These calculated values have been blurred a little, so none is exact

With approximate DFT-r2SCAN, we obtain for interstitial molybdenum (Mo_i) diffusion in ZnS (F-43m, #216) (zinc-blende, neutral) (remark: At the highest saddle the closed shell isn't the lowest electronic state; If the spin changes on the way, to 4 unpaired electrons, the barrier in r2SCAN could be as low as 0.73 eV; If the spin changes on the way, to 4 unpaired electrons, the barrier in HSE06 could be as low as 0.77 eV; If the spin changes on the way, to 2 unpaired electrons, the barrier in r2SCAN in the smaller cell could be as low as 1.20 eV) a migration barrier in all three dimensions of 2.01 eV.